Properties predicted by machine learning for known or invented materials

formula; symmetry; functional; elastic constant (C13) [GPa]
orthorhombic KAuNpS3; #63; ML-r2SCAN+rVV10 and r2SCAN; 19
monoclinic La8PtGa2; #12; ML-DFT-r2SCAN; 29
tetragonal Sr8Cu; #139; ML-DFT-r2SCAN; 9
tetragonal ScIr2PdB; #123; ML-DFT-r2SCAN; 122
hexagonal YTaC2; #194; ML-DFT-r2SCAN; 113
trigonal Ba3HfZrNb3Sb8; #156; ML-DFT-r2SCAN; 41
MoMnCa2P4; Pmm2; ML-DFT-r2SCAN; 38
Y2CoGe2; C2/m; ML-DFT-r2SCAN; 41
monoclinic V8Nb2Au; #12; ML-DFT-r2SCAN; 131
tetragonal CaFeGe(P2O7)2; #81; ML-r2SCAN+U; 36
triclinic Mg7GaGe2PdPt; #1; ML-DFT-r2SCAN; 41
orthorhombic Li4CoAuO5; #63; ML-r2SCAN+U; 52